Predictions of a model fitted to DFT for possibly hypothetical materials (not calculations)

[ML-r2SCAN] ErSi/CdZnTe2(001) Schottky junction: interface energy = -0.12 J/m²